Estimates, from a fitted model

ML-estimated band gap [eV]:
Sr2SiP6PdSe20 = 1.6
Ce3PS5Br2 [Cc] = 2.4
Sr2Mn1.1Al0.9O5 [Imma] = 2.2
As2Mg3S8 = 2.5
cadmium zinc oxide (Cd0.49Zn0.51O) = 2.7
Ag4TeO = 0.52
FeAlBaO3Br2 = 2.7
Ba2GdO6Ru = 1.4
Ba0.9Ca0.1AlSnH = 0.52
Fe0.95Rh0.05PSe3 = 1.2
LiLa0.1Nd1.9HO3 = 3.8
SbTeIr = 0.64
nickel bismuth selenide (NiBi2Se4) = 0.21
lanthanum gold oxide (La2Au4O9) = 2.1
lanthanum gallium iron oxide (LaGa2FeO6) = 2.4
Gd0.1Y0.9AlSiO5 = 7.5
Ge2HN3 = 3.9
NaGe2P3 = 1.8
CrP0.95Sb0.05Se4 = 1.0
Na2GePbS4 = 2.4
C0.95V0.05O2 = 3.6
ZnMoSe4 [Cmcm] = 1.3
Ag0.05HfTe0.75S2.25 = 1.2
BaMnP2O8 = 2.2
potassium beryllium arsenide (KBeAs) = 1.6
Bi0.49Sb0.51SeI = 1.4
RbLi3In8S14 = 2.6
potassium gallium sulfide (KGaS2) = 3.7
rubidium copper tin telluride (Rb1.56Cu0.54Sn7.46Te16) = 0.53
BaIr0.14Ge0.86O3 = 2.3
Ba3AlSe4F = 3.2
Cs0.15K0.85AlW2O8 = 4.7